Surrogate-model predictions

Within ML-HSE06, a vacancy of O next to interstitial Be in m-ZrO2 is found to have a pair binding energy (v_O(0) + Be_i(+2) → v_O–Be_i(+2)) of 1.29 eV.

Within ML-estimated HSE06, Pd on interstitial sites in the 0 charge state in HfO2 [P21/c] (monoclinic) is found to have a migration barrier of 2.32 eV.